Estimates, from a fitted model

For each compound: ML-estimated fusion temperature [K]; ML-estimated atomic volume [Å³ per atom]; ML-estimated energy of formation [eV/atom]
Mg2MoO5 1543, 12.27, -2.6
CrH₂O₄ 474, 11.40, -1.3
Tl₂Y 1274, 25.9, -0.42
PdBi₂S₂Cl₄ 721, 24.7, -0.74
AuHg₂ 564, 21.5, -0.06
Hf₃SFe₈ 1911, 13.77, -0.38
MgGe 977, 20.3, -0.21